Estimates, from a fitted model

# ML-estimated bulk modulus [gigapascals]; ML-estimated thermal conductivity [W m⁻¹ K⁻¹]; ML-estimated formation enthalpy [eV/atom]; ML-estimated hardness [GPa]; ML-estimated atomic volume [Å³]
SrMgSi | 46.0 2.72 -0.45 3.25 25.4
Ni0.76Mo0.24S2 | 62 4.00 -0.47 4.57 17.38
Bi1.84As0.16Se3 (R-3m) | 42.9 0.85 -0.28 1.10 27.9
RbSc2Se6 | 35.1 1.36 -1.35 1.92 26.2
LaTeTaO6 (C2, monoclinic) | 90 1.59 -2.72 4.97 14.44
BaCuI2 | 25.3 0.64 -1.39 0.83 33.9
Nb2Re2O7 (Fd-3m, cubic) | 244 4.47 -2.15 13.6 11.54
Ca0.03Eu0.97Pd3B0.48 | 131 15.6 -0.68 3.91 16.39
Li3Ge | 31.4 15.4 -0.36 2.54 15.81
NaOs2O6 | 160 5.9 -1.22 8.8 12.41
LaAl0.4Ni4.6 | 134 20.4 -0.31 5.6 14.57
HoGaIn5 | 56 34.6 -0.30 1.46 24.1
Al2BaDy2O7 | 162 2.95 -3.66 11.0 12.15
Fe4P12S | 144 11.2 -0.48 11.4 13.73
LaO | 129 42.8 -3.13 5.0 17.13
S0.79Mg0.21 | 30.2 2.60 -0.73 2.34 21.6
Os2N | 387 38.9 0.20 11.9 11.65
TaPt0.4Ag1.6 | 179 17.3 -0.02 3.99 16.62
Cs0.72Na1.28Li2GeO4 | 56 1.41 -2.12 3.59 13.29
SrReH9 | 26.5 2.23 -0.22 1.79 9.66
AlS2 | 45.5 4.66 -1.06 3.49 19.69
Sr3InFe3P5 | 69 2.95 -0.85 4.75 20.3
Sm2MgRuO6 | 158 2.94 -2.90 11.8 11.81
Sr3Ga2O5Fe2As2 | 90 2.62 -2.00 6.2 15.43